Estimates for ideal, clean interfaces

* R-3m Ti8C5(01-12) on P-3m1 SrMg2As2(10-11): estimated r2SCAN+rVV10 (remark: this method failed a lab check: work of separation) W_sep 1.1 J/m^2